Surrogate-model predictions

Crystal  Symmetry  Case  Method  Remark  (+2/+1) level relative to the valence band maximum [eV]
4H-silicon carbide  P6₃mc  sulfur–sulfur defect pair (S_C–S_C)  ML-HSE06  shallow levels aren't counted  2.72